Estimates, from a fitted model

For each compound: ML-estimated average atomic volume [Å³/atom]; ML-estimated formation enthalpy per atom [eV/at.]
Ca3AgN4H6Cl = 12.8 -0.78
V2HoAs4HO17 = 12.9 -1.9
Zr0.7Sc0.3O1.9174 (#137) = 11.3 -3.8
GdAgSe1.84S0.16 = 24 -1.4
CuS3Br = 23 -0.20
LaEu2TiNbO9 = 13.0 -3.5
OsO (#221) = 11.0 -0.44
Pd2HgK6Cl12 = 28 -1.6
LaAuB = 19.4 -0.55
Fe4H5AgN4S2 = 11.8 -0.21
NiYb = 18.9 -0.34
Nb8K3V5Ag3O35 = 14.3 -2.5
VP5C6Br5F5 = 22 -0.62
YbNa6B3O9 = 11.9 -2.6
CuGaGe5Cl3O5 = 19.7 -1.3
GaNiBr3 = 26 -0.9
ZnFeRb2F7 = 14.8 -2.8
LiFe0.51Mn1.49O4 = 9.9 -2.0
Co3Sr4Cl2O8 = 14.2 -2.2
Se2MoO7 = 14.2 -1.3
MnTi3Y3H11 = 10.0 -0.56
Bi3Tl2Na6 = 29 -0.37
V2Zr2O7F2 = 12.6 -3.2
FeH2C6SO4 = 14.3 -0.45
Ca3Cu0.94Ni0.06IrO6 = 12.3 -2.2
FeH9C3Br0.08N1.92Cl3O2 = 11.9 -0.57
C9H7RuO3 = 11.2 -0.19
NiRhLaP2 = 16.5 -1.1
Ti2GeO4 (#227) = 11.4 -2.7
Na4SeN2O6 = 13.7 -1.1
Zr3RbCl9 (#147) = 26 -2.1
KH9C7SI = 12.9 -0.10